Values estimated by a neural network (not simulated directly)

ML-r²SCAN gives TiVCP (space group P-3m1) a room-temperature resistivity of 29 μΩ cm.